Estimates for ideal, clean interfaces

compound; method; remark; W_sep [J/m²]
Fm-3m NaCl(100) on P-3m1 SrMg2Sb2(0001); estimated r²SCAN+rVV10; -; 0.5
FeSe2 (101) (Pnnm) on GeO2 (110) (P4_2/mnm); estimated r²SCAN+rVV10; -; 0.4
Al (110) (Fm-3m) on InS (100) (Pnnm); estimated r²SCAN+rVV10; this method failed a lab check: work of separation; 0.9
P21/c Pt5Se4(001) on Fm-3m PtSn2(110); estimated r²SCAN+rVV10; -; 1.3